ML estimates for known or invented materials:

interface of Al$_x$Ga$_{1-x}$P (x = 0.625) with In$_{0.5625}$Al$_{0.4375}$As$_{0.125}$P$_{0.875}$ grown on GaAs(001) by ML-HSE06+SOC (remark: this method failed a lab check) -> VBM of Al$_{0.625}$Ga$_{0.375}$P relative to In$_{0.5625}$Al$_{0.4375}$As$_{0.125}$P$_{0.875}$ -0.07 eV
interface of InAs with In$_{0.4375}$Al$_{0.5}$Ga$_{0.0625}$As$_{0.1875}$Sb$_{0.8125}$ grown on GaAs(110) by ML-HSE06+SOC (remark: this method failed a lab check) -> VBM of InAs relative to In$_{0.4375}$Al$_{0.5}$Ga$_{0.0625}$As$_{0.1875}$Sb$_{0.8125}$ -0.56 eV